NbIr on silica by ML-r²SCAN (remark: a learned potential made the glass) => unrelaxed W_sep 1.84 J/m2
CoZr on zirconia by ML-r²SCAN (remark: a learned potential made the glass) => unrelaxed W_sep 3.68 J/m2
Nb3In on hafnium oxide by ML-r²SCAN (remark: a learned potential made the glass) => unrelaxed W_sep 1.45 J/m2
Ta3Ca on amorphous ZrO2 by ML-r²SCAN (remark: a learned potential made the glass) => unrelaxed W_sep 2.96 J/m2
ZnSi on amorphous HfO2 with 4.5 O/nm² between them by ML-r²SCAN (remark: a learned potential made the glass) => unrelaxed W_sep 3.05 J/m2
crystalline W3Ti on silica by ML-r²SCAN (remark: a learned potential made the glass) => unrelaxed W_sep 2.36 J/m2
crystalline HfNbC2 on hafnium oxide by ML-r²SCAN (remark: a learned potential made the glass) => unrelaxed W_sep 1.90 J/m2
CaTc on amorphous ZrO2 by ML-r²SCAN (remark: a learned potential made the glass) => unrelaxed W_sep 3.05 J/m2
Re3Os on silica by ML-r²SCAN (remark: a learned potential made the glass) => unrelaxed W_sep 1.18 J/m2
crystalline MoTiN2 on hafnium silicate, with 4.5 O/nm² at the interface by ML-r²SCAN (remark: a learned potential made the glass) => unrelaxed W_sep 2.68 J/m2
crystalline HfWC2 on zirconia, with 4.5 O/nm² at the interface by ML-r²SCAN (remark: a learned potential made the glass) => unrelaxed W_sep 3.73 J/m2
crystalline HfWN2 on alumina, with 7 O/nm² at the interface by ML-r²SCAN (remark: a learned potential made the glass) => unrelaxed W_sep 3.92 J/m2
crystalline Ti3TcC4 on zirconia by ML-r²SCAN (remark: a learned potential made the glass) => unrelaxed W_sep 1.57 J/m2
Os3Mg on amorphous HfO2 with 2 O/nm² between them by ML-r²SCAN (remark: a learned potential made the glass) => unrelaxed W_sep 3.28 J/m2
TiV on hafnium oxide by ML-r²SCAN (remark: a learned potential made the glass) => unrelaxed W_sep 3.99 J/m2
Cu3Co on zirconia by ML-r²SCAN (remark: a learned potential made the glass) => unrelaxed W_sep 1.30 J/m2
MoOs on hafnium silicate, with 2 O/nm² at the interface by ML-r²SCAN (remark: a learned potential made the glass) => unrelaxed W_sep 1.63 J/m2
Ir3W on hafnium silicate by ML-r²SCAN (remark: a learned potential made the glass) => unrelaxed W_sep 1.12 J/m2
crystalline W3Lu on hafnium silicate by ML-r²SCAN (remark: a learned potential made the glass) => unrelaxed W_sep 2.80 J/m2
Y3Ru on alumina, with 4.5 O/nm² at the interface by ML-r²SCAN (remark: a learned potential made the glass) => unrelaxed W_sep 3.21 J/m2
MnSr on hafnium oxide by ML-r²SCAN (remark: a learned potential made the glass) => unrelaxed W_sep 2.48 J/m2
crystalline TcZrN2 on hafnium oxide, with 7 O/nm² at the interface by ML-r²SCAN (remark: a learned potential made the glass) => unrelaxed W_sep 3.95 J/m2
MoY on hafnium oxide, with 2 O/nm² at the interface by ML-r²SCAN (remark: a learned potential made the glass) => unrelaxed W_sep 3.57 J/m2
largely disordered thallium on alumina by ML-r²SCAN (remark: a learned potential made the glass) => unrelaxed W_sep 0.32 J/m2